Machine-learning estimates (not calculations).

We ran ML-HSE06 on C on Se's site in Ge2SeS [Pmc21] (remark: further charges may be stable) and found that its transition level above valence band (0/-1) is 0.44 eV.